Surrogate-model predictions

{"formula": "m-HfO2", "case": "N at an O site beside N at an O site", "xc": "ML-predicted HSE06", "binding energy of the complex formed via N_O(-1) + N_O(-1) → N_O–N_O(-2) [eV]": -0.29}
{"formula": "4H-SiC", "case": "Co_i defect adjacent to substitutional Sb on the C site", "xc": "ML-estimated HSE06", "stabilization energy of the pair in Sb_C(+1) + Co_i(+2) → Sb_C–Co_i(+3) [eV]": -0.89}
{"formula": "wurtzite AlN", "case": "complex of Ta at an Al site and a N vacancy", "xc": "ML-predicted HSE06", "binding energy (positive if they attract) (Ta_Al(+2) + v_N(+1) → Ta_Al–v_N(+3)) [eV]": -0.92}
{"formula": "Al2O3", "sg": "C2/m", "case": "interstitial carbon diffusion, θ-phase, charge +4", "xc": "ML-estimated HSE06", "diffusion barrier [eV]": 1.71}
{"formula": "monoclinic ZrO2", "case": "extra Cr atom between lattice sites next to the La-on-Zr substitution", "xc": "surrogate HSE06", "remark": "shallow levels aren't counted", "position of the +3/+2 level above the VBM [eV]": 0.34}
{"formula": "wurtzite GaN", "case": "single W atom replacing Ga and a vacancy on the Ga sublattice side by side", "xc": "surrogate HSE06", "remark": "shallow levels aren't counted", "transition level for -1/-2 relative to the VBM [eV]": 3.02}
{"formula": "β-Ga2O3", "case": "interstitial C adjacent to N at a site normally held by O", "xc": "ML-predicted HSE06", "defect-pair binding energy for N_O(0) + C_i(+2) → N_O–C_i(+2) [eV]": 1}